{"compound": "ordered MgTe0.75S0.25", "space_group": "Pmn21", "system": "H interstitial, in the growth that favours it most", "method": "ML-r²SCAN+rVV10 with HSE06 band edges", "remark": "further charges may be stable", "defect formation energy at mid-gap [eV]": 1.7}
{"compound": "CuFeO3", "space_group": "P2/m", "method": "ML-r²SCAN+U+rVV10", "predicted energy gap [eV]": 0.4}
{"compound": "SbAg/a-Al2O3", "method": "ML-r²SCAN", "remark": "a learned potential made the glass", "work of separation W_sep without relaxation [J/m²]": 0.3}
{"compound": "amorphous Ge15Sb13S72", "method": "ML-r²SCAN with HSE06's shift", "remark": "a learned potential made the glass; this method failed a lab check", "predicted Tauc bandgap E_g [eV]": 2.2}
{"compound": "Sr6GeO8", "space_group": "Fm-3m", "system": "(110) slab", "method": "ML-r²SCAN", "E_vac − E_VBM [eV]": 3.1}
{"compound": "Ca6Y2Bi4O15", "space_group": "C2", "system": "Y-site Zr, in the growth that favours it most", "method": "ML-r²SCAN with HSE06 band edges", "remark": "further charges may be stable", "defect formation energy at mid-gap [eV]": 0.3}
{"compound": "TlNiTc2O8", "space_group": "C2/m", "method": "ML-r²SCAN+U", "modulus of rigidity (G) [GPa]": 19}
{"compound": "Ba3RaSnIr3O12", "space_group": "P1", "system": "Ra migration by the vacancy mechanism, charge: 2, path: the easiest", "method": "ML-HSE06 on a learned potential's paths", "diffusion energy barrier [eV]": 2.9}
{"compound": "Cu3(PO4)2·H2O", "space_group": "C2/c", "system": "(100) slab, from the bulk band edges", "method": "ML-r²SCAN", "E_vac − E_VBM [eV]": 6.9}
{"compound": "Na2Cu3Si3O10", "space_group": "C2/c", "method": "ML-r²SCAN+U", "modulus of rigidity (G) [GPa]": 40}
{"compound": "glassy La2O3-Al2O3-HfO2 (36.1 mol% HfO2 and 26.2 mol% Al2O3, balance La2O3)", "method": "ML-r²SCAN with HSE06's shift", "remark": "a learned potential made the glass; this method failed a lab check", "predicted Tauc bandgap E_g [eV]": 5.6}
{"compound": "ScVO4 (100) [I41/amd] covered by InN (10-10) [P63mc]", "method": "ML-r²SCAN+rVV10 with HSE06 band edges", "valence-band offset (InN minus ScVO4) [eV]": 2.5}
{"compound": "CsBiMgSe3", "space_group": "P21/m", "method": "ML-r²SCAN", "modulus of rigidity (G) [GPa]": 12}
{"compound": "glassy B0.68Al0.32O1.5", "method": "ML-r²SCAN+rVV10", "remark": "a learned potential made the glass", "energy of formation [eV/atom]": -2.7}
{"compound": "V2Co3Zn", "space_group": "P4/mmm", "system": "(001) surface", "method": "ML-r²SCAN", "work function [eV]": 4.1}
{"compound": "KTbGa6S16", "space_group": "P-1", "method": "ML-r²SCAN+rVV10", "remark": "without LO-TO splitting", "top zone-centre optical mode [cm⁻¹]": 495}